Machine-learning estimates, not calculations

ML-estimated r2SCAN+rVV10 run on film of Ti(0001) on SrO(001) (rock salt type) (remark: this method failed a lab check: a work of adhesion's change between two substrates) finished: work of separation = 1.54 J/m²
ML-estimated r2SCAN+rVV10 run on LaCd(111) [Pm-3m] grown on BaTiO₃(100) [P4mm] (remark: this method failed a lab check: work of separation) finished: work of separation = 2.75 J/m²
ML-estimated r2SCAN+rVV10 run on film of CuAu(101) on Sr-terminated SrMoO₃(001) (cubic perovskite type) (remark: this method has passed no lab check, and failed one on pairs that react) finished: work of separation = 1.35 J/m²
ML-estimated r2SCAN+rVV10 run on WSe₂(0001) [P6₃/mmc] grown on Ca₃BiN(110) [Pm-3m] finished: work of separation = 0.57 J/m²